Co₂CrO₅ (103) surface (I4₁/amd) by ML-r²SCAN+U => surface energy 1.17 J/m2